All results below come from a machine-learned surrogate that estimates what the named method would give; none is a calculation or measurement. Some random noise has been added.

When S on the Ge sublattice in the interfacial region of Mo/Ge(110) (remark: an idealized interface) is treated with ML-predicted r2SCAN, the interfacial segregation energy (energy at the preferred interface site, taking the semiconductor interior as zero) is -3.07 eV.
The predicted interfacial work of separation for a film of Pt(001) on antifluorite-type Li2O(110) with 4.5 N atoms per square nanometre at the interface (remark: this method failed a lab check: a work of adhesion's change between two substrates), using ML-predicted r2SCAN+rVV10, is 1.21 J/m².
When interstitial Co at the boundary between SiGe(110) and a film of Ga (remark: an idealized interface) is treated with ML-predicted r2SCAN, the interface segregation energy is -2.49 eV.
The defect binding energy (pair and separate parts all uncharged, positive means bound) for SiGe, ordered as zinc blende (the real alloy is random) containing Cr on the Ge sublattice and one Co atom in place of a host Ge atom as nearest neighbours, according to ML-predicted HSE06, is 0.53 eV.
